These calculated values have been blurred a little, so none is exact

| formula | space group | case | theory | remark | position of the +4/+2 level above the VBM [eV] |
|---|---|---|---|---|---|
| monoclinic HfO2 | P21/c | substitutional C on the O site and W at a site normally held by Hf on neighbouring sites | approximate HSE06 | the host may rearrange around C_O–W_Hf(+4); C_O–W_Hf can rearrange into a lower defect | 2.5 |